ML-r2SCAN+rVV10 gives orthorhombic Ag₂GeS₃ (110) covered by cubic GaN (110), coincidence cell 2 a shortest distance across of 1.91 Å.